Surrogate-model predictions

When substitutional K on the Hf site as a nearest neighbour of the H interstitial in monoclinic HfO2 is calculated with estimated HSE06, the fixed-charge binding energy for K_Hf(-3) + H_i(+1) → K_Hf–H_i(-2) is 1.24 eV.